Ga8AgPd8Au3 (space group P4/mbm), neutral Pd vacancy by ML-DFT (r2SCAN) => change of the net moment by a vacancy 0.000 μB
BaO2PbS2 (space group R-3m) by ML-DFT (r2SCAN) => volume 21.5 Å³/atom
FO4VZr (space group C2/m), evaluated at temperature T = 300 K by ML-DFT (r2SCAN) => lattice thermal conductivity in 100 nm grains 2.52 W/(m K)
Cr2Mn3NiS6Se2 (space group Fd-3m) by ML-DFT (r2SCAN) => vibrational free energy (200 K) 20.9 meV/atom
Sr2NbN3 (strontium niobium nitride) (space group C2/c), Nb vacancy (V(Nb)), growth conditions giving the lowest defect formation energy by ML-r²SCAN with HSE06 band edges (remark: further charges may be stable) => formation energy with Fermi level at valence band top (charge +1) 1.84 eV
PbS2 (lead sulfide) (space group P6_3mc) by ML-r²SCAN+rVV10 => electron mass (along c) 0.64 m_e
C14H18I2N2P2 (space group P21) by ML-r²SCAN+rVV10 shifted to the HSE06 gap => refractive index at long wavelengths 1.92
amorphous Ta81Mg10Ni9 oxide by ML-r²SCAN with HSE06's shift (remark: a learned potential made the glass; this method failed a lab check) => refractive index at 633 nm 2.075
Na2SnBr6 (sodium tin bromide) (space group P4/mnc) by ML-r²SCAN+rVV10 => hole mass (along c) 2.04 m_e
BiAl2Se4 (bismuth aluminum selenide) (space group P4/nnc), O substituting for Se (O(Se)), growth conditions giving the lowest defect formation energy by ML-r²SCAN+rVV10 with HSE06 band edges (remark: further charges may be stable) => formation energy with Fermi level at valence band top (charge 0) 1.40 eV
TiAl (101)/PbWO4 (101) interface by ML-r²SCAN+rVV10 (remark: this method failed a lab check) => work of adhesion (at most twice the metal's surface energy) 1.02 J/m²
MnRh2CaO6 (manganese rhodium calcium oxide) (space group Pnma) by ML-hybrid DFT (HSE06) => magnetisation 0.131 T